Within ML-r2SCAN, LaVSi (P4/nmm) is found to have a G of 32.3 GPa.

Within ML-r2SCAN, Se3Si (Fm-3m) is found to have a G of 25.3 GPa.

EuIrSb (P1) was studied in ML-r2SCAN, where its G equals 33.0 GPa.

Within ML-r2SCAN, Hf₄Zn₃Cr₂Rh₁₁ (Pca2₁) is found to have a G of 81 GPa.